Estimates, from a fitted model

For each compound: ML-estimated bandgap [electronvolts]; ML-estimated formation enthalpy per atom [eV/atom]; ML-estimated Debye temperature [K]
LaAg5Se4: 0.9 -0.66 178
DyC3Br9: 3.9 -0.55 120
SnH<sub>5</sub>CI<sub>0.6</sub>Br<sub>2.4</sub>N<sub>2</sub>: 2.3 -0.39 158
Co<sub>2</sub>Te<sub>3</sub>Rh<sub>6</sub>WO<sub>24</sub>: 1.6 -1.24 453
Ba2HfSe4: 1.3 -1.99 210
EuCaCl<sub>4</sub>: 3.9 -2.77 233
Ca<sub>0.9</sub>Ba<sub>0.1</sub>S: 4.3 -2.46 399
Al<sub>0.07</sub>Ga<sub>0.93</sub>As: 1.5 -0.43 342
TlEuAs<sub>0.05</sub>P<sub>0.95</sub>Se<sub>4</sub>: 1.8 -0.89 149
Mn<sub>3</sub>CdS<sub>4</sub>: 2.9 -0.92 249
Ga0.3In0.7N: 1.4 -0.26 443
indium telluride chloride: 2.4 -0.80 149
ZnIBiO<sub>2</sub>: 2.8 -1.25 195
La<sub>2</sub>CrFeO<sub>6</sub>: 1.8 -3.01 474
HfHg<sub>3</sub>Mo<sub>6</sub>S<sub>16</sub>Cl<sub>14</sub>: 2.0 -0.79 169
ErScO<sub>3</sub>: 5.9 -3.94 512